{"formula": "Mg2SCl2", "sg": "P-3m1", "xc": "ML-HSE06+D3", "predicted band gap Eg [eV]": 5.2}
{"formula": "Cu1 I3 In1 Li1", "sg": "Cmcm, #63", "xc": "ML-HSE06+D3", "predicted band gap Eg [eV]": 2.8}
{"formula": "Cu1 F12 Fe2 Ge1 O4 Ti2", "sg": "P-1, #2", "xc": "ML-HSE", "predicted band gap Eg [eV]": 4.0}
{"formula": "Cr1 In3 N7 W1", "sg": "I-4m2, #119", "xc": "ML-HSE", "predicted band gap Eg [eV]": 1.6}
{"formula": "Au1 Ca2 N1 Ni1", "sg": "P4/mmm, #123", "xc": "ML-HSE", "predicted band gap Eg [eV]": 0.0}
{"formula": "Cr1 O1 S2 Te1", "sg": "C2/m, #12", "xc": "ML-HSE", "predicted band gap Eg [eV]": 0.1}
{"formula": "B1 Mn1 O6 Sn1", "sg": "Pc, #7", "xc": "ML-HSE", "predicted band gap Eg [eV]": 0.7}
{"formula": "ordered Ti0.25Hf0.75O2", "sg": "Pmm2, #25", "xc": "ML-G0W0 with spin-orbit coupling", "predicted band gap Eg [eV]": 5.0}
{"formula": "Al1 Mo1 O12 P3", "sg": "R-3, #148", "xc": "ML-HSE", "predicted band gap Eg [eV]": 2.9}
{"formula": "Cd1 Hg2 Se2", "sg": "R-3m, #166", "xc": "ML-HSE", "predicted band gap Eg [eV]": 0.1}
{"formula": "Cd7 Hg1 In7 Rh1 Se4", "sg": "R-3m, #166", "xc": "ML-HSE", "predicted band gap Eg [eV]": 0.0}
{"formula": "Mg1 S1 Se1 Sr1", "sg": "Pca2_1, #29", "xc": "ML-G0W0 with spin-orbit coupling", "predicted band gap Eg [eV]": 4.4}
{"formula": "Ga1 O5 Sc1 Si1", "sg": "P-1, #2", "xc": "ML-G0W0 from HSE06 with spin-orbit coupling", "predicted band gap Eg [eV]": 7.4}
{"formula": "Ba2Ta2PdF18", "sg": "P21/m", "xc": "ML-DD-RSH-CAM with spin-orbit coupling", "predicted band gap Eg [eV]": 7.9}
{"formula": "Bi1 O1 Th1", "sg": "P4/nmm, #129", "xc": "ML-G0W0 with spin-orbit coupling", "predicted band gap Eg [eV]": 0.2}
{"formula": "Ga2TiO4", "sg": "P2/m", "xc": "ML-GW (G0W0 from HSE06)", "predicted band gap Eg [eV]": 3.2}
{"formula": "Ga4 Rh2 Y1", "sg": "Fd-3m, #227", "xc": "ML-HSE", "predicted band gap Eg [eV]": 0.0}
{"formula": "Ba3Na12Sr6InSb3As8", "sg": "Amm2", "xc": "ML-HSE", "predicted band gap Eg [eV]": 1.2}
{"formula": "In17 Mn6 O36 Sb1", "sg": "P1, #1", "xc": "ML-GW (G0W0 from r2SCAN)", "predicted band gap Eg [eV]": 1.6}
{"formula": "K1 O2 Pr1", "sg": "R-3m, #166", "xc": "ML-HSE", "remark": "4f levels left out", "predicted band gap Eg [eV]": 5.1}
{"formula": "Cs8 H2 Pd8 S5 Se5", "sg": "C2, #5", "xc": "ML-HSE", "predicted band gap Eg [eV]": 2.0}
{"formula": "Al3Ga4P8", "sg": "P-4m2", "xc": "ML-HSE", "predicted band gap Eg [eV]": 0.0}
{"formula": "Zn3Sn4As", "sg": "C2/m", "xc": "ML-HSE", "predicted band gap Eg [eV]": 0.0}
{"formula": "Cs16Ag7Ga8InBr48", "sg": "R-3", "xc": "ML-HSEsol", "predicted band gap Eg [eV]": 2.2}
{"formula": "As2 Ce1 Se6 Tl2", "sg": "Cmcm, #63", "xc": "ML-HSE", "predicted band gap Eg [eV]": 0.9}
{"formula": "Fe1 S4 W2", "sg": "P-1, #2", "xc": "ML-G0W0 with spin-orbit coupling", "predicted band gap Eg [eV]": 0.8}
{"formula": "ordered CaHf0.25Zr0.75O3", "sg": "P-1, #2", "xc": "ML-HSE", "predicted band gap Eg [eV]": 5.6}
{"formula": "As1 O3 Rb3 S1", "sg": "P2_1/m, #11", "xc": "ML-G0W0 with spin-orbit coupling", "predicted band gap Eg [eV]": 5.9}
{"formula": "Ag1 Ca2 Rh3 Sb4", "sg": "P-4m2, #115", "xc": "ML-HSE", "predicted band gap Eg [eV]": 0.0}
{"formula": "Bi1 F6 K1 Tl1", "sg": "Pc, #7", "xc": "ML-HSE", "predicted band gap Eg [eV]": 3.3}
{"formula": "Bi17YSc6O36", "sg": "P1", "xc": "ML-HSE", "predicted band gap Eg [eV]": 3.4}
{"formula": "As8 In7 Sb1", "sg": "P3m1, #156", "xc": "ML-HSE", "predicted band gap Eg [eV]": 0.2}